Estimates for ideal, clean interfaces

When a film of cubic CoSi(100) on cubic ScAuSn(100) is calculated with estimated r2SCAN+rVV10 (remark: this method failed a lab check: work of separation), the work of separation is 2.67 J/m².